Surrogate-model predictions

formula & symmetry & case & method & remark & result \\
\hline
alpha-Al$_2$O$_3$ & R$\bar{3}$c & substitutional Re impurity at the Al site next to a substitutional S impurity at the O site (ReAl–SO) & estimated hybrid DFT (HSE06) & - & E$_{bind}$ (Re$_{Al}^{•••}$ + S$_{O}^{••}$ ⇌ (Re$_{Al}$-S$_{O}$)$^{•••••}$, positive = bound) -1.49 eV \\
4H-SiC & - & substitutional Br impurity at the Si site next to a substitutional Ti impurity at the Si site (BrSi–TiSi) & ML-predicted hybrid DFT (HSE06) & shallow levels aren't counted & E(2+/3+) - E$_{VBM}$ 0.74 eV \\
CdTe & F$\bar{4}$3m & Hf hopping between interstitial positions, zinc-blende, q=+2 & ML-estimated DFT (r2SCAN) & - & migration barrier 1.17 eV \\
ordered Hf$_{0.5}$Zr$_{0.5}$O$_2$ & Pc & substitutional P impurity at the Zr site next to a Hf vacancy (PZr–VHf), alloy in an ordered configuration & ML-predicted hybrid DFT (HSE06) & - & E$_{bind}$ (neutral pair from neutral constituents, positive = bound) 4.07 eV \\
HfO2 & Pca21 & Mg on Hf's site next to interstitial Be & ML-hybrid DFT (HSE06) & - & E$_{bind}$ (Fermi energy at mid-gap, positive = bound) 1.6 eV \\
diamond cubic Si & Fd$\bar{3}$m & substitutional Ag next to a Cu interstitial defect (Ag$_{Si}$–Cu$_{i}$) & estimated hybrid DFT (HSE06) & shallow levels aren't counted & E(1−/0) - E$_{VBM}$ 0.75 eV \\
alpha-GaN & - & substitutional Si impurity at the Ga site next to a Co interstitial defect (Si$_{Ga}$–Co$_{i}$) & ML-predicted hybrid DFT (HSE06) & shallow levels aren't counted & E(2+/3+) - E$_{VBM}$ 0.78 eV \\
2H-WSe2 & P63/mmc & F on Se's site next to interstitial Mn & estimated hybrid DFT (HSE06) & shallow levels aren't counted & E(1+/2+) - E$_{VBM}$ 0.78 eV \\
cubic BAs & F$\bar{4}$3m & substitutional Be impurity at the B site next to a substitutional Ca impurity at the B site (BeB–CaB) & ML-hybrid DFT (HSE06) & shallow levels aren't counted & E$_{CBM}$ - E(0/1+) 1.72 eV \\
C-type Y$_2$O$_3$ & - & substitutional Zn impurity at the Y site next to an O self-interstitial (Zn$_{Y}$–O$_{i}$) & ML-hybrid DFT (HSE06) & - & E$_{bind}$ (Zn$_{Y}$′ + O$_{i}$′′ ⇌ (Zn$_{Y}$-O$_{i}$)′′′, positive = bound) -0.34 eV \\
h-BN & - & substitutional O impurity at the N site next to a substitutional Se impurity at the N site (ON–SeN) & estimated hybrid DFT (HSE06) & shallow levels aren't counted & E(1+/2+) - E$_{VBM}$ 3.44 eV \\
bixbyite In2O3 & Ia-3 & S on O's site next to interstitial Mn & ML-hybrid DFT (HSE06) & shallow levels aren't counted & E(5+/6+) - E$_{VBM}$ 0.17 eV \\
alpha-quartz GeO$_2$ & P3$_1$21 & substitutional P impurity at the Ge site next to a substitutional Ti impurity at the Ge site (PGe–TiGe) & surrogate hybrid DFT (HSE06) & - & E$_{bind}$ (P$_{Ge}$′ + Ti$_{Ge}^{×}$ ⇌ (P$_{Ge}$-Ti$_{Ge}$)′, positive = bound) 0.81 eV \\
monoclinic ZrO$_2$ & - & substitutional Ca impurity at the Zr site next to a N interstitial defect (Ca$_{Zr}$–N$_{i}$) & ML-estimated hybrid DFT (HSE06) & - & E$_{bind}$ (Ca$_{Zr}^{×}$ + N$_{i}^{•••}$ ⇌ (Ca$_{Zr}$-N$_{i}$)$^{•••}$, positive = bound) 1.05 eV \\
ZnGaInO$_4$ & P2/m & substitutional As impurity at the O site next to a substitutional Zr impurity at the Ga site (AsO–ZrGa), alloy in an ordered configuration & ML-predicted hybrid DFT (HSE06) & - & E$_{bind}$ (neutral pair from neutral constituents, positive = bound) 1.26 eV \\
wurtzite AlN & P63mc & Si on N's site next to interstitial Na & ML-estimated hybrid DFT (HSE06) & shallow levels aren't counted & E(3+/4+) - E$_{VBM}$ 0.56 eV \\
β-Si3N4 & P63/m & Sr on Si's site next to Ti on Si's site & ML-predicted hybrid DFT (HSE06) & - & E$_{bind}$ (neutral pair from neutral constituents, positive = bound) 0.68 eV \\
A-La$_2$O$_3$ & - & substitutional C impurity at the La site next to a substitutional Y impurity at the La site (CLa–YLa) & estimated hybrid DFT (HSE06) & shallow levels aren't counted & E(3−/1+) - E$_{VBM}$ 4.05 eV \\
TaLiO$_3$ & R3c & vanadium hopping between interstitial positions, rhombohedral, q=+1 & ML-predicted hybrid DFT (HSE06) & - & migration barrier 1.62 eV \\
α-BeO & - & substitutional P impurity at the O site next to a Fe interstitial defect (P$_{O}$–Fe$_{i}$) & surrogate hybrid DFT (HSE06) & - & E$_{bind}$ (P$_{O}^{••}$ + Fe$_{i}^{•••}$ ⇌ (P$_{O}$-Fe$_{i}$)$^{•••••}$, positive = bound) -1.17 eV \\
diamond-cubic Ge & Fd-3m & Se on Ge's site next to interstitial Mn & surrogate hybrid DFT (HSE06) & - & E$_{bind}$ (neutral pair from neutral constituents, positive = bound) 0.62 eV \\
zincblende GaAs & - & substitutional W impurity at the Ga site next to a Li interstitial defect (W$_{Ga}$–Li$_{i}$) & ML-estimated hybrid DFT (HSE06) & shallow levels aren't counted & E(0/1+) - E$_{VBM}$ 0.91 eV \\
zincblende InP & F$\bar{4}$3m & substitutional C impurity at the P site next to a substitutional Ga impurity at the P site (CP–GaP) & ML-hybrid DFT (HSE06) & shallow levels aren't counted & E$_{CBM}$ - E(2−/1−) 0.19 eV \\
wurtzite ZnO & P6$_3$mc & substitutional La impurity at the Zn site next to an O vacancy (LaZn–VO) & surrogate hybrid DFT (HSE06) & - & E$_{bind}$ (La$_{Zn}^{•}$ + V$_{O}^{×}$ ⇌ (La$_{Zn}$-V$_{O}$)$^{•}$, positive = bound) 0.29 eV \\